# Output of a DFT surrogate (not first-principles results)

We ran ML-r2SCAN+rVV10 with HSE06 band edges on a film of Ni(111) on NaTaO₃(001) and found that its electron barrier is 0.38 eV.
We ran ML-r2SCAN+rVV10 with HSE06 band edges on a film of Ni(001) on Na₂O(111) and found that its electron barrier is 2.51 eV.
We ran ML-r2SCAN+rVV10 with HSE06 band edges on a film of Zn(0001) on diamond-structured C(001) and found that its electron barrier is 4.34 eV.
We ran ML-r2SCAN+rVV10 with HSE06 band edges on a film of Ta(110) on Ca-terminated CaZrO₃(010) and found that its electron barrier is 0.90 eV.
When a film of Pb(001) on KBr(110) is calculated with ML-r2SCAN+rVV10 with HSE06 band edges, the electron barrier is 2.45 eV.
When a film of CuZn(110) on corundum-structured In₂O₃(11−20) is calculated with ML-r2SCAN+rVV10 with HSE06 band edges, the electron barrier is -0.44 eV.
We ran ML-r2SCAN+rVV10 with HSE06 band edges on a film of Cu₃Au(111) on MgAl₂O₄(001) and found that its electron barrier is 3.50 eV.
When a film of RuAl(110) on Nb₂O₅(111) is calculated with ML-r2SCAN+rVV10 with HSE06 band edges, the electron barrier is 0.55 eV.
We ran ML-r2SCAN+rVV10 with HSE06 band edges on a film of Pt(111) on Si₂N₂O(110) and found that its electron barrier is 4.70 eV.
When a film of Cu₃Au(111) on LaGaO₃(120) is calculated with ML-r2SCAN+rVV10 with HSE06 band edges, the electron barrier is 2.57 eV.
When a film of V(110) on Hf-terminated SrHfO₃(010) is calculated with ML-r2SCAN+rVV10 with HSE06 band edges, the electron barrier is 1.66 eV.
We ran ML-r2SCAN+rVV10 with HSE06 band edges on Ca(001) on YF3(010) (β-YF3 structure) and found that its electron barrier is 2.13 eV.
When a film of Nb(110) on SrMoO₄(112) is calculated with ML-r2SCAN+rVV10 with HSE06 band edges, the electron barrier is 0.70 eV.
We ran ML-r2SCAN+rVV10 with HSE06 band edges on a film of Bi(0001) on YF₃(001) and found that its electron barrier is 4.44 eV.
When a film of CuZn(110) on La₂O₃(0001) is calculated with ML-r2SCAN+rVV10 with HSE06 band edges, the electron barrier is 2.38 eV.
When a film of Cd(0001) on LiF(110) is calculated with ML-r2SCAN+rVV10 with HSE06 band edges, the electron barrier is 5.78 eV.
We ran ML-r2SCAN+rVV10 with HSE06 band edges on a film of CuZn(110) on CaO(001) and found that its electron barrier is 2.93 eV.
We ran ML-r2SCAN+rVV10 with HSE06 band edges on a film of Fe(110) on SrHfO₃(001) and found that its electron barrier is 1.64 eV.
When a film of Sb(0001) on NaTaO₃(001) is calculated with ML-r2SCAN+rVV10 with HSE06 band edges, the electron barrier is 0.57 eV.
When a film of Zn(0001) on CaWO₄(001) is calculated with ML-r2SCAN+rVV10 with HSE06 band edges, the electron barrier is 1.05 eV.
When a film of Na(110) on Y₂SiO₅(001) is calculated with ML-r2SCAN+rVV10 with HSE06 band edges, the electron barrier is 1.93 eV.
When RuAl(110) on LiCl(110) (rock salt structure) is calculated with ML-r2SCAN+rVV10 with HSE06 band edges, the electron barrier is 3.60 eV.
We ran ML-r2SCAN+rVV10 with HSE06 band edges on a film of Cu₃Au(111) on MgF₂(110) and found that its electron barrier is 3.07 eV.
We ran ML-r2SCAN+rVV10 with HSE06 band edges on Rh(001) on InTaO4(010) (wolframite structure) and found that its electron barrier is 2.00 eV.
We ran ML-r2SCAN+rVV10 with HSE06 band edges on a film of W(110) on BaF₂(111) and found that its electron barrier is 2.89 eV.
When a film of Cu₃Au(111) on diamond-structured C(111) is calculated with ML-r2SCAN+rVV10 with HSE06 band edges, the electron barrier is 3.82 eV.
When a film of Ru(0001) on MgO(110) is calculated with ML-r2SCAN+rVV10 with HSE06 band edges, the electron barrier is 3.14 eV.
We ran ML-r2SCAN+rVV10 with HSE06 band edges on a film of RuAl(110) on β-gallia-structured Ga₂O₃(010) and found that its electron barrier is 0.81 eV.
When a film of Ni(001) on diamond-structured C(001) is calculated with ML-r2SCAN+rVV10 with HSE06 band edges, the electron barrier is 4.38 eV.
When a film of Al₃Sc(111) on NaCl(110) is calculated with ML-r2SCAN+rVV10 with HSE06 band edges, the electron barrier is 2.40 eV.
When a film of CuPd(110) on diamond-structured C(111) is calculated with ML-r2SCAN+rVV10 with HSE06 band edges, the electron barrier is 3.86 eV.
When a film of V(110) on YOF(0001) is calculated with ML-r2SCAN+rVV10 with HSE06 band edges, the electron barrier is 2.23 eV.